Estimates, from a fitted model

# ML-estimated static dielectric constant; ML-estimated highest phonon frequency [meV]; ML-estimated temperature of fusion [K]; ML-estimated thermal conductivity [W/(m K)]; ML-estimated formation enthalpy [eV/atom]
Nd2Hf2SiO9, 16.3 116 2124 1.82 -3.7
Ca4CeB3O10, 10.4 164 1774 2.63 -3.3
Eu3Lu4Rh3O15, 15.3 84.4 2078 3.72 -2.9
YTaSnO6, 18.8 99.8 2213 4.56 -3.0
Ba2HoNbO6, 39.4 99.2 2732 3.00 -3.4
KSrNb3O9, 57 113 1711 1.62 -3.0
ZrI0.15Cl0.85O0.43, 11.3 71.2 1399 2.00 -2.2
Sr3MgNb2S9 (#164), 33.4 55.1 1462 0.94 -1.7